Estimates for ideal, clean interfaces

We ran estimated r²SCAN+rVV10 on F-43m AlP(111)A on R-3m Th3N4(0001) and found that its work per unit area to separate the interface into two free surfaces is 1.9 J/m².
We ran estimated r²SCAN+rVV10 on ScB12 (110) (Fm-3m) on SrSe (100) (Fm-3m) (remark: this method failed a lab check: work of separation) and found that its work per unit area to separate the interface into two free surfaces is 1.2 J/m².